Machine-learning estimates, not calculations

Within surrogate r2SCAN+rVV10, P6222 NbGe2(0001) on P63/mmc CuS(0001) is found to have a work of separation of 1.9 J m⁻². a cubic NbIr3(110)/cubic ZnS(100) stack was studied in surrogate r2SCAN+rVV10 (remark: this method failed a lab check: work of separation), where its work of separation equals 2.5 J m⁻². Within surrogate r2SCAN+rVV10, an orthorhombic InGaN2(010) [wurtzite (10-10)]/orthorhombic SnWO4(010) stack is found to have a work of separation of 1 J m⁻². a rhombohedral Y2C(10-14)/cubic K2S(110) stack was studied in surrogate r2SCAN+rVV10 (remark: this method failed a lab check: work of separation), where its work of separation equals 0.8 J m⁻². a tetragonal V3S(101)/rhombohedral Al2O3(01-12) stack was studied in surrogate r2SCAN+rVV10 (remark: this method failed a lab check: work of separation), where its work of separation equals 2 J m⁻². Within surrogate r2SCAN+rVV10, Fd-3m MgIn2S4(100) on Fm-3m MgSe(100) is found to have a work of separation of 0.4 J m⁻². a tetragonal CoPt(001)/cubic Co2MnSi(110) stack was studied in surrogate r2SCAN+rVV10, where its work of separation equals 4.5 J m⁻². Within surrogate r2SCAN+rVV10, Os(0001) on TaN-terminated ε-TaN-structured TaN(11−21) (remark: this method has passed no lab check, and failed one on pairs that react) is found to have a work of separation of 3.7 J m⁻². a hexagonal CaAgAs(10-10)/cubic Mg2Sn(111) stack was studied in surrogate r2SCAN+rVV10, where its work of separation equals 1.3 J m⁻². a cubic RuAl(100)/hexagonal LaZn5(10-10) stack was studied in surrogate r2SCAN+rVV10, where its work of separation equals 4.3 J m⁻². Within surrogate r2SCAN+rVV10, a cubic NbRh3(111)/rhombohedral NdAlO3(0001) stack (remark: this method failed a lab check: work of separation) is found to have a work of separation of 1.7 J m⁻². a rhombohedral Ti2O3(0001)/tetragonal Ta2Si(112) stack was studied in surrogate r2SCAN+rVV10, where its work of separation equals 3.3 J m⁻². Within surrogate r2SCAN+rVV10, P213 PdGa(100) on C2/c LiTa3O8(110) (remark: this method failed a lab check: work of separation) is found to have a work of separation of 0.6 J m⁻². a TaN(11-20) [P-62m]/hexagonal YSi2(10-10) stack was studied in surrogate r2SCAN+rVV10, where its work of separation equals 1.9 J m⁻². Pm-3m VIr3(111) on P63/mmc Lu(0001) was studied in surrogate r2SCAN+rVV10, where its work of separation equals 4.6 J m⁻². Within surrogate r2SCAN+rVV10, Fm-3m Al(111) on P-3m1 CaO2H2(0001) (remark: this method failed a lab check: work of separation) is found to have a work of separation of 0.3 J m⁻². a tetragonal TiSb2(112)/cubic Pd(100) stack was studied in surrogate r2SCAN+rVV10, where its work of separation equals 3.4 J m⁻². Within surrogate r2SCAN+rVV10, Ce(111) on tungsten carbide-structured TaN(10−10) (remark: this method has passed no lab check, and failed one on pairs that react) is found to have a work of separation of 3.1 J m⁻². a rhombohedral Cs2O(0001)/monoclinic ScTaO4(010) stack was studied in surrogate r2SCAN+rVV10, where its work of separation equals 0.4 J m⁻². Within surrogate r2SCAN+rVV10, a hexagonal Nd(0001)/orthorhombic Ni2Ge(100) stack is found to have a work of separation of 3.1 J m⁻². Within surrogate r2SCAN+rVV10, a hexagonal NbN(10-12)/cubic Pd(110) stack is found to have a work of separation of 4.9 J m⁻². Im-3m Fe(110) on P31c Si3N4(10-10) was studied in surrogate r2SCAN+rVV10 (remark: this method failed a lab check: work of separation), where its work of separation equals 2.8 J m⁻². a tetragonal TiH2(101)/tetragonal TlInTe2(110) stack was studied in surrogate r2SCAN+rVV10 (remark: this method failed a lab check: work of separation), where its work of separation equals 1 J m⁻². Within surrogate r2SCAN+rVV10, a cubic PbS(100)/hexagonal YCuO2(11-20) stack is found to have a work of separation of 1 J m⁻².